monoclinic CsAgPbSe2 in C2/m was studied in ML-r2SCAN+rVV10, where its ΔHf equals -0.72 eV atom⁻¹.

Within ML-PBEsol+U, triclinic Ba4V7O17 in P1 (remark: without LO-TO splitting) is found to have a highest Γ-point phonon frequency of 817 cm-1.

the BaSiO3(001)/KPrS2(0001) heterojunction was studied in ML-r2SCAN+rVV10 with HSE06 band edges (remark: 4f levels left out), where its barrier height for holes going from the film to the substrate equals -2.38 eV.

hexagonal Cu3Ga2CrO6 in P6_3/mcm was studied in ML-DFT-HSE06, where its electronic dielectric constant equals 4.96.